ML estimates for real and hypothetical materials (not simulated directly):

We ran ML-r2SCAN+rVV10 with HSE06 band edges on an orthorhombic TlAgTe(100)/cubic ZnGa2O4(100) heterostructure and found that its valence band discontinuity ΔEv (positive if higher in TlAgTe) is 3.6 eV.

When a tetragonal SnF4(001)/spinel ZnCr2O4(100) heterostructure is calculated with ML-r2SCAN+rVV10 with HSE06 band edges, the valence band discontinuity ΔEv (positive if higher in SnF4) is -3.2 eV.